Rough figures, taken from calculations and perturbed at random.

Modelling monolayer WS2 stacked on monolayer MgPSe3 (remark: this method failed a lab check: barrier for holes) with approximate r2SCAN+rVV10 with HSE06 band edges, one finds that the band offset VBM(MgPSe3) − VBM(WS2) is -0.70 eV.
Density functional theory with approximate r2SCAN+rVV10 with HSE06 band edges puts the band offset VBM(SnSe) − VBM(In2Se3-tet) for In2Se3-tet on SnSe (remark: this method failed a lab check: barrier for holes) at about 0.67 eV.
If you need the band offset VBM(HfS2) − VBM(ZrSe2) for monolayer ZrSe2 stacked on monolayer HfS2 (remark: this method failed a lab check: barrier for holes), approximate r2SCAN+rVV10 with HSE06 band edges gives -0.98 eV.
Going by approximate r2SCAN+rVV10 with HSE06 band edges, the band offset VBM(MoSeTe) − VBM(PtS2) for monolayer PtS2 stacked on monolayer MoSeTe (remark: this method failed a lab check: barrier for holes) should be 1.24 eV.
The band offset VBM(Bi2Te3) − VBM(MoSeS) obtained with approximate r2SCAN+rVV10 with HSE06 band edges for monolayer MoSeS stacked on monolayer Bi2Te3 (remark: this method failed a lab check: barrier for holes) is 1.21 eV.
The approximate r2SCAN+rVV10 with HSE06 band edges data give the band offset VBM(WSi2N4) − VBM(PtSeTe) for PtSeTe on WSi2N4 (remark: this method failed a lab check: barrier for holes) as about -0.79 eV.
For a system consisting of PtSe2 on TiNBr (remark: this method failed a lab check: barrier for holes), the approximate r2SCAN+rVV10 with HSE06 band edges band offset VBM(TiNBr) − VBM(PtSe2) is about -0.8 eV.
Checked the approximate r2SCAN+rVV10 with HSE06 band edges band offset VBM(GeH) − VBM(GaS) for monolayer GaS stacked on monolayer GeH (remark: this method failed a lab check: barrier for holes) and got about 1.50 eV.
